These calculated values have been blurred a little, so none is exact

Calculations on a complex of Ca on the Y site and a H atom at an interstitial site in bixbyite Y2O3 with approximate HSE06 yield a location of ε(0/-2) above the valence band edge of 4.28 eV.
Calculations on a vacancy on the gallium site beside an O_N substitution in wurtzite GaN (P63mc) with approximate HSE06 yield a transition level for +1/0 relative to the VBM of 0.8 eV.